ML-r²SCAN+rVV10 with HSE06 band edges predicts that the Ru(10-10)–ML GaS interface (remark: this method failed a lab check) has a barrier height ΦBn of 0.90 eV.

ML-r²SCAN+rVV10 with HSE06 band edges gives the Mg(10-10)–ML PtTe2 interface (remark: this method failed a lab check) a barrier height ΦBn of 0.81 eV.

ML-r²SCAN+rVV10 with HSE06 band edges gives the NbSe2–ML WSSe (Se side down) interface (remark: this method failed a lab check) a barrier height ΦBn of 1.97 eV.

ML-r²SCAN+rVV10 with HSE06 band edges predicts that the Pd(110)–ML GaTe interface (remark: this method failed a lab check) has a barrier height ΦBn of 0.98 eV.

ML-r²SCAN+rVV10 with HSE06 band edges predicts that monolayer PbI2 on Au(100) (remark: this method failed a lab check) has a barrier height ΦBn of 0.24 eV.

ML-r²SCAN+rVV10 with HSE06 band edges gives the Ni(100)–ML PtSe2 interface (remark: this method failed a lab check) a barrier height ΦBn of 1.11 eV.

ML-r²SCAN+rVV10 with HSE06 band edges gives the Ru(10-11)–ML SnS2 interface (remark: this method failed a lab check) a barrier height ΦBn of 0.84 eV.

ML-r²SCAN+rVV10 with HSE06 band edges gives the Ti2CCl2–ML SnS2 interface (remark: this method failed a lab check) a barrier height ΦBn of 0.25 eV.

ML-r²SCAN+rVV10 with HSE06 band edges gives the Y(0001)–ML PdSe2 interface (remark: this method failed a lab check) a barrier height ΦBn of 1.12 eV.

ML-r²SCAN+rVV10 with HSE06 band edges predicts that the Al(110)–ML phosphorene interface (remark: this method failed a lab check) has a barrier height ΦBn of 0.38 eV.

ML-r²SCAN+rVV10 with HSE06 band edges gives the Hf(0001)–ML MoS2 interface (remark: this method failed a lab check) a barrier height ΦBn of 0.88 eV.

ML-r²SCAN+rVV10 with HSE06 band edges gives monolayer MoTe2 on Ag(100) (remark: this method failed a lab check) a barrier height ΦBn of 0.47 eV.